In place of calculations or measurements, all entries below give a machine-learned model's estimate of what the named method would yield. Some random noise has been added.

The entry for the nearest-neighbour pair of the Se_Sb substitutional defect and one Te atom in place of a host Sb atom in GaSb (remark: all defects neutral) records the surrogate HSE06 pairwise binding energy as about 0.39 eV.
As for a single Pd atom replacing B and the Hf interstitial in adjacent positions in the BAs (F-43m) lattice, the association energy (energy released on pairing, with all species neutral) with surrogate HSE06 comes out at 1.91 eV.
The surrogate HSE06 data give the pair stabilization energy (energy saved by combining two neutral defects into a neutral complex) for Na occupying one Zr site and the Sr-on-Zr substitution side by side in ZrO2 (P21/c) as -0.12 eV.
With surrogate HSE06, the neutral-pair binding energy for Pt at a site normally held by B in the first coordination shell of Al at an interstitial site in cubic BN is 1.5 eV.
In this work, the binding energy (drop in energy from two distant neutral defects to one neutral pair) for the nearest-neighbour configuration of interstitial Cr and Sb on the N sublattice in bulk hexagonal BN at the surrogate HSE06 level is 0.1 eV.
Entry for W substituting for Al next to the Na interstitial in zinc-blende AlAs (remark: all defects neutral): surrogate HSE06 pairwise binding energy = about 0.1 eV.
For reference, the surrogate HSE06 pair stabilization energy (energy saved by combining two neutral defects into a neutral complex) for the nearest-neighbour configuration of the W interstitial and a vacancy on the N sublattice in orthorhombic Si2N2O is about 4.7 eV.
In the case of In occupying one Sc site in the first coordination shell of the Mo_i defect in bixbyite Sc2O3, the pair binding energy (energy of the isolated neutral defects minus that of the neutral pair) from surrogate HSE06 is about 0.95 eV.
Surrogate HSE06 predicts the pair binding strength (energy by which the neutral pair lies below its separate neutral constituents) for interstitial B paired with Au at a site normally held by Al at nearest-neighbour distance in zinc-blende AlAs to be about 3.60 eV.
The binding energy (separated minus paired, all defects neutral) for an extra S atom between lattice sites immediately neighbouring the Br_O substitutional defect in HfO2 (P21/c), according to surrogate HSE06, is 3.69 eV.
The value we adopt for the surrogate HSE06 pair binding energy of GeO2 (P42/mnm) containing an interstitial S atom and an extra C atom between lattice sites as nearest neighbours (remark: all defects neutral) is 1.0 eV.
The pair dissociation energy (energy needed to split the neutral pair into isolated neutral defects) obtained with surrogate HSE06 for substitutional Pt on the N site paired with the Cl interstitial at nearest-neighbour distance in Si2N2O is 1.98 eV.
We report the surrogate HSE06 neutral-pair binding energy (positive when the pair is more stable than its separate neutral parts) for an added H atom on top of the layer in the first coordination shell of one O atom in place of a host S atom in monolayer WS2 as about 1.47 eV.
For Si occupying one S site and H on the S sublattice side by side in zinc-blende ZnS (remark: all defects neutral), the defect-defect binding energy expected from surrogate HSE06 is about 1.3 eV.
For reference, the surrogate HSE06 pairwise binding energy for the defect formed when an empty F lattice site captures the Na_i defect in CaF2 (Fm-3m) (remark: all defects neutral) is 1.5 eV.
